Wherever a method is named below, the value is a machine-learned estimate of what it would give, not a calculation or measurement. Some random noise has been added.

Note on one S atom in place of a host Ge atom at the interface of Ge(110) with an overlayer of CaSi (remark: an idealized interface): interface segregation energy (referenced to the dopant inside the semiconductor, negative if the best interface site attracts it) with surrogate r2SCAN is -2.42 eV.
Entry for the Sn-on-Si substitution at the interface that Si(110) forms with PdGa (relaxed from COD 8103055) (remark: an idealized interface): surrogate r2SCAN bulk-to-interface transfer energy (dopant energy at the best interface site minus that in the semiconductor) = -0.6 eV.
For a single Mg atom replacing Ge at the interface between Li and Ge(110) (remark: an idealized interface), the dopant segregation energy (positive if the dopant prefers the semiconductor interior to every interface site) expected from surrogate r2SCAN is -1.5 eV.
When an extra Fe atom between lattice sites where Lu (hcp) meets Si(110) (remark: an idealized interface) is treated with surrogate r2SCAN, the segregation energy (final minus initial energy as the dopant leaves the semiconductor interior for the best interface site) is -2.9 eV.
The surrogate r2SCAN result for the segregation energy (minimum dopant energy over interface sites minus its energy within the semiconductor) of one Zr atom in an interstitial position in the interfacial region of YPt3/Ge(100) (remark: an idealized interface) is -1.9 eV.
Applied to one Zn atom in an interstitial position at the interface of TiCu2Al on Ge(111) (remark: an idealized interface), surrogate r2SCAN gives the segregation energy (final minus initial energy as the dopant leaves the semiconductor interior for the best interface site) as -2.09 eV.
Result for an extra Fe atom between lattice sites placed at the Hf3Ge2-on-Si(100) interface (remark: an idealized interface), surrogate r2SCAN level, segregation energy (minimum dopant energy over interface sites minus its energy within the semiconductor): about -1.9 eV.
The segregation energy (dopant energy at the best interface site minus that inside the semiconductor) for the GdSi/Si(110) interface with a single Ga atom replacing Si (remark: an idealized interface), according to surrogate r2SCAN, is about -0.5 eV.
For S on the Si sublattice at the interface between Sb (arsenic type) and SiGe(100) (remark: an idealized interface), the interface segregation energy (lowest-energy interface site minus semiconductor bulk site) at the surrogate r2SCAN level of theory is about -2.07 eV.
